# Machine-learning estimates for real and hypothetical materials

ML-DFT (r2SCAN) predicts that SiO₂/HfO₂ (amorphous, oxide dipole layer with Ga/In = 75/25) (remark: a learned potential made the glass; this method failed a lab check; the HfO2 is largely crystalline) has a threshold shift of 0.05 V.
ML-DFT (r2SCAN) predicts that SiO₂/HfO₂ (amorphous, oxide dipole layer with Ga/Y = 75/25) (remark: a learned potential made the glass; this method failed a lab check; the HfO2 is largely crystalline) has a threshold shift of -0.03 V.
ML-DFT (r2SCAN) predicts that the a-SiO₂/tantalum oxide/a-HfO₂ heterostructure with an interlayer cation sheet density of 10.9×10¹⁴ cm⁻² (remark: a learned potential made the glass; this method failed a lab check; the HfO2 is largely crystalline) has a threshold shift of -0.22 V.
ML-DFT (r2SCAN) gives SiO₂/HfO₂ (amorphous, oxide dipole layer with Tm/Y = 50/50) (remark: a learned potential made the glass; this method failed a lab check; the HfO2 is largely crystalline) a threshold shift of -0.32 V.
ML-DFT (r2SCAN) gives SiO₂/HfO₂ (amorphous, oxide dipole layer with W/Ba = 75/25) (remark: a learned potential made the glass; this method failed a lab check; the HfO2 is largely crystalline) a threshold shift of -0.63 V.
ML-DFT (r2SCAN) predicts that SiO₂/HfO₂ (amorphous, oxide dipole layer with W/V = 75/25) (remark: a learned potential made the glass; this method failed a lab check; the HfO2 is largely crystalline) has a threshold shift of -0.21 V.
ML-DFT (r2SCAN) predicts that SiO₂/HfO₂ (amorphous, oxide dipole layer with Al/Y = 75/25) (remark: a learned potential made the glass; this method failed a lab check; the HfO2 is largely crystalline) has a threshold shift of -0.02 V.
ML-DFT (r2SCAN) predicts that SiO₂/HfO₂ (amorphous, oxide dipole layer with Sr/W = 75/25) (remark: a learned potential made the glass; this method failed a lab check; the HfO2 is largely crystalline) has a threshold shift of -0.91 V.
ML-DFT (r2SCAN) predicts that the a-SiO₂/uranium oxide/a-HfO₂ heterostructure with an interlayer cation sheet density of 10.9×10¹⁴ cm⁻² (remark: a learned potential made the glass; this method failed a lab check; the HfO2 is largely crystalline) has a threshold shift of -0.26 V.
ML-DFT (r2SCAN) predicts that an amorphous SiO₂/HfO₂ stack with an oxide layer whose cations are 50% tantalum and 50% zirconium at a combined areal density of 10.9×10¹⁴ cm⁻² (remark: a learned potential made the glass; this method failed a lab check; the HfO2 is largely crystalline) has a threshold shift of -0.12 V.
ML-DFT (r2SCAN) predicts that SiO₂/HfO₂ (amorphous, oxide dipole layer with Eu/Mo = 75/25) (remark: a learned potential made the glass; this method failed a lab check; the HfO2 is largely crystalline) has a threshold shift of -0.33 V.
ML-DFT (r2SCAN) predicts that SiO₂/HfO₂ (amorphous, oxide dipole layer with Ba/Ho = 75/25) (remark: a learned potential made the glass; this method failed a lab check; the HfO2 is largely crystalline) has a threshold shift of -1.15 V.